## Sr2GaGeN in P21/m, Er on Sr's site, in the growth that favours it most
ML-r²SCAN with HSE06 band edges results
remark: further charges may be stable
E_form (EF at midgap): 0.86 eV

## CuZn(110) on O-ended PdCoO2(0001) (delafossite structure)
ML-r²SCAN+rVV10 results
remark: this method failed a lab check
work of separation W_sep: 2.89 J/m^2